Output of a DFT surrogate for real and hypothetical materials (not first-principles results).

compound	method	remark	electron barrier height [eV]
GdSi on ZnO(000-1)	ML-r2SCAN with HSE06 band edges	this method failed a lab check; 4f levels left out	-0.07
PtAl2 on InAlAs2(110)	ML-r2SCAN with HSE06 band edges	this method failed a lab check	0.53
ZrSi on diamond(111)	ML-r2SCAN with HSE06 band edges	this method failed a lab check	4.08
Pt₂Ga₃ on top of BP(001)	ML-r2SCAN with HSE06 band edges	this method failed a lab check	1.30
SrSi on top of ZnO(0001̄)	ML-r2SCAN with HSE06 band edges	this method failed a lab check	-0.06
TaNi₂ on top of BP(110)	ML-r2SCAN with HSE06 band edges	this method failed a lab check	1.35
Ti₃AlC₂ on top of InAs(001)	ML-r2SCAN with HSE06 band edges	this method failed a lab check	-0.50
V₂AlC on top of Ge(110)	ML-r2SCAN with HSE06 band edges	this method failed a lab check	0.44
Zr5Si3 on c-BN(001)	ML-r2SCAN with HSE06 band edges	this method failed a lab check	3.13
La₃In on top of GaN(0001)	ML-r2SCAN with HSE06 band edges	this method failed a lab check	0.63
Ni₃Si on top of GaSb(110)	ML-r2SCAN with HSE06 band edges	this method failed a lab check	0.29
Mg₂Cu on top of AlGaAs₂(110)	ML-r2SCAN with HSE06 band edges	this method failed a lab check	0.85
PtPb₄ on top of GaN(0001)	ML-r2SCAN with HSE06 band edges	this method failed a lab check	0.81
BaGe on top of α-Ga₂O₃(112̄0)	ML-r2SCAN with HSE06 band edges	this method failed a lab check	0.20
ErS on top of c-BN(110)	ML-r2SCAN with HSE06 band edges	this method failed a lab check; 4f levels left out	2.27
YRh5 on 6H-SiC(000-1)	ML-r2SCAN with HSE06 band edges	this method failed a lab check	0.92
V3B2 on Si(001)	ML-r2SCAN with HSE06 band edges	this method failed a lab check	0.45
NiGe on top of c-BN(001)	ML-r2SCAN with HSE06 band edges	this method failed a lab check	3.30
RuGa on 4H-SiC(0001)	ML-r2SCAN with HSE06 band edges	this method failed a lab check	1.44
AuCu on AlSb(110)	ML-r2SCAN with HSE06 band edges	this method failed a lab check	1.00
Nb₃Te on top of H-terminated diamond(001)	ML-r2SCAN with HSE06 band edges	this method failed a lab check	4.91
Ni₃Ge on top of 6H-SiC(0001)	ML-r2SCAN with HSE06 band edges	this method failed a lab check	1.20
Ag₃Sn on top of O-terminated diamond(110)	ML-r2SCAN with HSE06 band edges	this method failed a lab check	3.37
CuGa₂ on top of In₂AsP(001)	ML-r2SCAN with HSE06 band edges	this method failed a lab check	0.03
SrVO₃ on top of 6H-SiC(0001)	ML-r2SCAN with HSE06 band edges	this method failed a lab check	1.03
NbZn₃ on top of GaAs(001)	ML-r2SCAN with HSE06 band edges	this method failed a lab check	0.61
HfSn on top of BP(001)	ML-r2SCAN with HSE06 band edges	this method failed a lab check	0.89
WRh₃ on top of Si(111), with O segregated at the interface	ML-r2SCAN with HSE06 band edges	this method failed a lab check	0.65
RhSn₂ on top of ZnO(101̄0)	ML-r2SCAN with HSE06 band edges	this method failed a lab check	0.01
ScRh on SiGe(110)	ML-r2SCAN with HSE06 band edges	this method failed a lab check	0.52
Yb₃Ge₅ on top of Cd₂SeTe(110)	ML-r2SCAN with HSE06 band edges	this method failed a lab check	-0.30
Ca3Au on SiGe(110)	ML-r2SCAN with HSE06 band edges	this method failed a lab check	0.65